film of molybdenum(110) on calcium tungstate (112) (scheelite structure); ML-r2SCAN+rVV10 (remark: this method failed a lab check); work of interfacial separation per unit area: 1.3 J/m2
two-layer NbCrSe$_5$; ML-r2SCAN+rVV10 (remark: this method failed a lab check); separation work: 0.41 J/m2
Ti$_2$SnSe$_6$ (P-31m, no. 162); ML-r2SCAN+rVV10; predicted band gap: 0.0 eV
interface of PbSn$_{0.5}$Ti$_{0.5}$O$_3$ with lead titanate on SrTiO$_3$(001); an ML model of a dielectric-dependent hybrid+SOC (remark: this method failed a lab check); conduction band offset (PbTiO$_3$ relative to PbSn$_{0.5}$Ti$_{0.5}$O$_3$): -0.5 eV
Fm-3m Al(100) on Imm2 SrSi6N8(100); ML-r2SCAN+rVV10 with HSE06 band edges (remark: this method failed a lab check); φ$_{Bn}$: 1.4 eV
1L zirconium diselenide on a titanium nitride (100) electrode; ML-r2SCAN+rVV10; unrelaxed work of separation W$_{sep}$: 1.0 J/m2
Ba$_2$Al$_4$NiGa$_3$ (P-4m2, no. 115); ML-r²SCAN; plasma energy ħω_p: 3.7 eV
potassium fluoride (100) grown on disilicon dinitride oxide (110); ML-r2SCAN+rVV10 (remark: this method failed a lab check); interface separation energy: 1.3 J/m2
amorphous Mo52Hf34Ta14 oxide; ML-r2SCAN with HSE06's shift (remark: a learned potential made the glass; this method failed a lab check); predicted Tauc gap: 4.1 eV
TiPd$_2$Cu (Pmmn, no. 59), (001)-oriented surface; ML-RPBE; RPBE E$_{ad}$(OH): -0.7 eV
HfCoSi6Sn (Pm); ML-r²SCAN; plasma energy ħω_p: 3.3 eV
YIn$_7$N$_8$ (P3m1, no. 156); ML-r2SCAN+rVV10; predicted band gap: 0.3 eV
MgCuO2 (Cmmm); ML-r²SCAN; predicted band gap: 0.5 eV
antimony trisulfide (100) grown on barium zirconate (110); ML-r2SCAN+rVV10 (remark: this method failed a lab check); interface separation energy: 0.6 J/m2
Sr$_2$MnNi$_3$F$_{24}$ (P-3, no. 147), V$_\text{F}$ migration, ion charge: 1, path: the easiest; ML-r2SCAN+rVV10 on a learned potential's paths; migration barrier E$_m$: 0.7 eV
glassy ZrO$_{1.505}$N$_{0.33}$; ML-r2SCAN+rVV10 (remark: a learned potential made the glass); mass density: 5.6 g/cm^3